amorphous Ge36Hf13Te35S16; ML-r²SCAN with HSE06's shift (remark: a learned potential made the glass; this method failed a lab check); predicted band gap energy by the Tauc method: 0.78 eV
melt-quenched amorphous O<sub>74</sub>Si<sub>26</sub>; ML-r²SCAN (remark: a learned potential made the glass); density: 2.47 g/cm^3